The numbers that follow are not calculations or measurements: all are machine-learned estimates of what the specified method would give. Some random noise has been added.

This section concerns Zn at an interstitial site where Nb3Ge meets Si(001) (remark: an idealized interface), whose minimum segregation energy (interface minus semiconductor interior, at the most favourable site) in surrogate r2SCAN is -2.7 eV.
The value we adopt for the surrogate HSE06 pairing energy (isolated neutral defects minus neutral pair, positive if bound) of the nearest-neighbour configuration of the O monovacancy and substitutional Br on the O site in α-Al2O3 is 0.47 eV.
Surrogate HSE06 pair binding energy (neutral charge states, negative if unbound) for O at an interstitial site immediately neighbouring a single Mo interstitial in BAs (F-43m): about 1.2 eV.
In the case of the Mo3Si (A15)/Ge(001) heterointerface hosting interstitial S (remark: an idealized interface), the segregation energy (dopant energy at the best interface site minus that inside the semiconductor) from surrogate r2SCAN is -1.9 eV.
This section concerns litharge-type SnO with Cr at a site normally held by Sn sitting right next to a single Si atom replacing Sn, whose pair binding energy (neutral charge states, negative if unbound) in surrogate HSE06 is 0.1 eV.
The surrogate HSE06 result for the pair dissociation energy (energy needed to split the neutral pair into isolated neutral defects) of a defect pair in fluorite CeO2 with the Cu_Ce substitutional defect next to a single As atom replacing O is 3.8 eV.
We report the surrogate HSE06 defect-pair binding energy (all species neutral, positive for attraction) for one Li atom in an interstitial position next to interstitial Pt in ZrSiO4 (I41/amd) as about 1.4 eV.
[surrogate HSE06] The association energy (energy released on pairing, with all species neutral) for a vacancy left by a missing Zn atom paired with a single Pt interstitial at nearest-neighbour distance in zinc-blende ZnSe is about 3.5 eV.
Turning to the 1NN complex of the N_i defect with the Nb_Si substitutional defect in Si (Fd-3m), the surrogate HSE06 neutral-pair binding energy (positive when the pair is more stable than its separate neutral parts) amounts to 2.7 eV.
With the surrogate r2SCAN functional, the work of separation (relaxed, with the impurity staying on whichever surface gives the lower energy) for the Ag(001)/tungsten carbide-type TaN(10-10) stack with C impurities at 3.2e14 cm⁻² between the layers (remark: not checked against measurements) works out to about 1.1 J/m².
Entry for NiSi2 (fluorite type) on Si(110) with C on a host lattice site at the interface (remark: an idealized interface): surrogate r2SCAN segregation energy per atom (most stable interface position minus a position inside the semiconductor) = 0.0 eV.
We report the surrogate HSE06 pair binding strength (energy by which the neutral pair lies below its separate neutral constituents) for Fe at an interstitial site adjacent to the Co_Ge substitutional defect in SiGe (F-43m) as about 2.2 eV.
The segregation energy (final minus initial energy as the dopant leaves the semiconductor interior for the best interface site) that surrogate r2SCAN assigns to LaC2 on Si(001) with one Al atom in an interstitial position at the interface (remark: an idealized interface) is -1.6 eV.
In the case of substitutional As on the Si site placed at the Cu-on-Si(111) interface (remark: an idealized interface), the dopant segregation energy from surrogate r2SCAN is -0.7 eV.
Modelling a layer of Ir(111) on a substrate of α-silicon nitride-type Si3N4(0001) with H at 7.7 atoms per nm² sandwiched between them (remark: not checked against measurements) with surrogate r2SCAN, one finds that the work of adhesion (energy per area to part the interface into relaxed surfaces, leaving the impurity where the energy is lower) is 0.8 J/m².
For a substitutional Se atom at the interface of Ge(110) with an overlayer of V (remark: an idealized interface), the segregation energy (minimum dopant energy over interface sites minus its energy within the semiconductor) at the surrogate r2SCAN level of theory is -2.8 eV.
Applied to the Cr(110)/Y2O3(110) (bixbyite structure) stack with 6.3e14 Cl atoms per square centimetre between the layers (remark: this method failed a lab check: a work of adhesion's change between two substrates), surrogate r2SCAN+rVV10 gives the work of separation as 0.71 J/m².
Note on the S_i defect paired with Nb on a host lattice site at nearest-neighbour distance in silicon: pairing energy (isolated neutral defects minus neutral pair, positive if bound) with surrogate HSE06 is 3.0 eV.
